Estimates for ideal, clean interfaces

F-43m HoNiSb(110) on F-43m CdTe(100) was studied in ML-estimated r2SCAN+rVV10, where its work of separation per unit area equals 1.03 J/m². a Fe(100)/Hf(0001) junction was studied in ML-estimated r2SCAN+rVV10, where its work of separation per unit area equals 5.09 J/m². Within ML-estimated r2SCAN+rVV10, a NaAlF₄(010)/ZnTe(110) junction is found to have a work of separation per unit area of 0.19 J/m². Fd-3m ZrW2(100) on Pm-3m TaIr3(100) was studied in ML-estimated r2SCAN+rVV10, where its work of separation per unit area equals 6.27 J/m². Within ML-estimated r2SCAN+rVV10, a TiRu(100)/ZrS(001) junction is found to have a work of separation per unit area of 2.3 J/m². Within ML-estimated r2SCAN+rVV10, a SiO₂(101) (I4̄2d)/SrCaGe(100) junction is found to have a work of separation per unit area of 2.17 J/m². a PtAl(110)/MgWO₄(010) junction was studied in ML-estimated r2SCAN+rVV10 (remark: this method failed a lab check: work of separation), where its work of separation per unit area equals 1.23 J/m². Within ML-estimated r2SCAN+rVV10, P63/mmc PtSb(10-11) on Pnma Pt2Ge3(201) is found to have a work of separation per unit area of 2.01 J/m². Within ML-estimated r2SCAN+rVV10, a CsS(011)/GeS(100) junction is found to have a work of separation per unit area of 0.26 J/m². a BaSiO₃(001)/AlInP₂(001) [zincblende (100)] junction was studied in ML-estimated r2SCAN+rVV10, where its work of separation per unit area equals 0.92 J/m². Within ML-estimated r2SCAN+rVV10, Fm-3m Au(111) on Immm Li2PdO2(001) (remark: this method failed a lab check: work of separation) is found to have a work of separation per unit area of 0.68 J/m². Cmcm Nb2B3(010) on Cmcm TaB(111) was studied in ML-estimated r2SCAN+rVV10, where its work of separation per unit area equals 4.43 J/m². Within ML-estimated r2SCAN+rVV10, a Be(0001)/Cu₃Ge(001) junction is found to have a work of separation per unit area of 2.41 J/m². Within ML-estimated r2SCAN+rVV10, a Li₃N(112̄0)/TbN(100) junction is found to have a work of separation per unit area of 1.45 J/m². Within ML-estimated r2SCAN+rVV10, an YGe₃(021)/Au(111) junction is found to have a work of separation per unit area of 1.97 J/m². a VH₂(111)/Cr₃C(010) junction was studied in ML-estimated r2SCAN+rVV10, where its work of separation per unit area equals 4.57 J/m².